β-Al1.25In0.25Ga0.5O3/β-Ga0.75Al1.25O3 heterojunction, strained to β-Al0.5In0.25Ga1.25O3 (−201) | an ML model of a dielectric-dependent hybrid + spin-orbit coupling (remark: this method failed a lab check) | barrier height for holes going from β-Al1.25In0.25Ga0.5O3 to β-Al1.25Ga0.75O3: 0.15 eV
Na0.5K0.5SbO3/Ag0.5K0.5SbO3 heterojunction, strained to K0.5Ag0.5SbO3 (001) | an ML model of a dielectric-dependent hybrid + spin-orbit coupling (remark: this method failed a lab check) | barrier height for holes going from K0.5Na0.5SbO3 to K0.5Ag0.5SbO3: -0.95 eV
Pb0.5Ba0.5HfO3/LaScO3 heterojunction, strained to SrTiO3 (001) | an ML model of a dielectric-dependent hybrid + spin-orbit coupling (remark: this method failed a lab check) | barrier height for holes going from Ba0.5Pb0.5HfO3 to LaScO3: 0.50 eV
β-Al0.5In0.25Ga1.25O3/β-Ga1.5Al0.5O3 heterojunction, strained to β-AlGaO3 (−201) | an ML model of a dielectric-dependent hybrid + spin-orbit coupling (remark: this method failed a lab check) | barrier height for holes going from β-Al0.5In0.25Ga1.25O3 to β-Al0.5Ga1.5O3: 0.25 eV
Sr0.5Ba0.5ZrO3/PbSnO3 heterojunction, strained to BaSnO3 (001) | an ML model of a dielectric-dependent hybrid + spin-orbit coupling (remark: this method failed a lab check) | barrier height for holes going from Ba0.5Sr0.5ZrO3 to PbSnO3: -0.85 eV
CaHfO3/LaSc0.5Al0.5O3 heterojunction, strained to BaTiO3 (001) | an ML model of a dielectric-dependent hybrid + spin-orbit coupling (remark: this method failed a lab check) | barrier height for holes going from CaHfO3 to LaAl0.5Sc0.5O3: -0.47 eV
β-Al0.25In0.25Ga1.5O3/β-Ga0.75Al1.25O3 heterojunction, strained to β-Al0.5In0.5GaO3 (001) | an ML model of a dielectric-dependent hybrid + spin-orbit coupling (remark: this method failed a lab check) | barrier height for holes going from β-Al0.25In0.25Ga1.5O3 to β-Al1.25Ga0.75O3: 0.19 eV
NaTaO3/LaYO3 heterojunction, strained to LaInO3 (001) | an ML model of a dielectric-dependent hybrid + spin-orbit coupling (remark: this method failed a lab check) | barrier height for holes going from NaTaO3 to LaYO3: 0.20 eV
KNb0.5Ta0.5O3/LaLu0.75Al0.25O3 heterojunction, strained to SrSnO3 (001) | an ML model of a dielectric-dependent hybrid + spin-orbit coupling (remark: this method failed a lab check) | barrier height for holes going from KTa0.5Nb0.5O3 to LaAl0.25Lu0.75O3: -0.31 eV
NaTaO3/Sr0.5Ba0.5ZrO3 heterojunction, strained to SrSnO3 (001) | an ML model of a dielectric-dependent hybrid + spin-orbit coupling (remark: this method failed a lab check) | barrier height for holes going from NaTaO3 to Ba0.5Sr0.5ZrO3: 0.37 eV
β-Al1.25In0.25Ga0.5O3/β-AlGa0.75In0.25O3 heterojunction, strained to β-In0.25Ga1.75O3 (−201) | an ML model of a dielectric-dependent hybrid + spin-orbit coupling (remark: this method failed a lab check) | barrier height for holes going from β-Al1.25In0.25Ga0.5O3 to β-AlIn0.25Ga0.75O3: -0.06 eV
PbTi0.75Zr0.25O3/Ba0.5Sr0.5Zr0.75Sn0.25O3 heterojunction, strained to KTa0.25Nb0.75O3 (001) | an ML model of a dielectric-dependent hybrid + spin-orbit coupling (remark: this method failed a lab check) | barrier height for holes going from PbZr0.25Ti0.75O3 to Ba0.5Sr0.5Zr0.75Sn0.25O3: 1.46 eV
AgTaO3/LaSc0.5Al0.5O3 heterojunction, strained to AgNbO3 (001) | an ML model of a dielectric-dependent hybrid + spin-orbit coupling (remark: this method failed a lab check) | barrier height for holes going from AgTaO3 to LaAl0.5Sc0.5O3: 0.69 eV
AgNbO3/KTa0.25Nb0.75O3 on Ba0.5Pb0.5Zr0.5Ge0.5O3(001) | an ML model of a dielectric-dependent hybrid + spin-orbit coupling (remark: this method failed a lab check) | barrier height for holes going from AgNbO3 to KTa0.25Nb0.75O3: 0.59 eV
NaTaO3/LaAlO3 heterojunction, strained to Sr0.5Pb0.5Ti0.75Ge0.25O3 (001) | an ML model of a dielectric-dependent hybrid + spin-orbit coupling (remark: this method failed a lab check) | barrier height for holes going from NaTaO3 to LaAlO3: -0.31 eV
β-AlGaO3/β-Ga0.5Al1.5O3 heterojunction, strained to β-AlIn0.5Ga0.5O3 (010) | an ML model of a dielectric-dependent hybrid + spin-orbit coupling (remark: this method failed a lab check) | barrier height for holes going from β-AlGaO3 to β-Al1.5Ga0.5O3: 0.15 eV
Pb0.5Ca0.5GeO3/KTaO3 heterojunction, strained to SrTiO3 (001) | an ML model of a dielectric-dependent hybrid + spin-orbit coupling (remark: this method failed a lab check) | barrier height for holes going from Ca0.5Pb0.5GeO3 to KTaO3: 1.19 eV
SrTiO3/Sr0.5Ba0.5GeO3 heterojunction, strained to SrTiO3 (001) | an ML model of a dielectric-dependent hybrid + spin-orbit coupling (remark: this method failed a lab check) | barrier height for holes going from SrTiO3 to Ba0.5Sr0.5GeO3: 0.01 eV
Bi0.5Y0.5GaO3/PbSnO3 heterojunction, strained to SrTiO3 (001) | an ML model of a dielectric-dependent hybrid + spin-orbit coupling (remark: this method failed a lab check) | barrier height for holes going from Y0.5Bi0.5GaO3 to PbSnO3: 0.32 eV
PbTi0.75Sn0.25O3/Ca0.5Ba0.5HfO3 heterojunction, strained to SrSn0.5Ti0.5O3 (001) | an ML model of a dielectric-dependent hybrid + spin-orbit coupling (remark: this method failed a lab check) | barrier height for holes going from PbSn0.25Ti0.75O3 to Ba0.5Ca0.5HfO3: 1.29 eV
Pb0.5Ca0.5SnO3/SrSn0.5Zr0.5O3 heterojunction, strained to Ca0.5Pb0.5SnO3 (001) | an ML model of a dielectric-dependent hybrid + spin-orbit coupling (remark: this method failed a lab check) | barrier height for holes going from Ca0.5Pb0.5SnO3 to SrZr0.5Sn0.5O3: 1.34 eV
Sr0.5Ba0.5ZrO3/Y0.5La0.5LuO3 heterojunction, strained to PrScO3 (001) | an ML model of a dielectric-dependent hybrid + spin-orbit coupling (remark: this method failed a lab check) | barrier height for holes going from Ba0.5Sr0.5ZrO3 to La0.5Y0.5LuO3: -1.01 eV
β-Al1.25In0.25Ga0.5O3/β-Ga1.75Al0.25O3 heterojunction, strained to β-Al0.5Ga1.5O3 (010) | an ML model of a dielectric-dependent hybrid + spin-orbit coupling (remark: this method failed a lab check) | barrier height for holes going from β-Al1.25In0.25Ga0.5O3 to β-Al0.25Ga1.75O3: -0.16 eV
Ag0.5K0.5TaO3/LaAlO3 heterojunction, strained to LaAlO3 (001) | an ML model of a dielectric-dependent hybrid + spin-orbit coupling (remark: this method failed a lab check) | barrier height for holes going from K0.5Ag0.5TaO3 to LaAlO3: 0.56 eV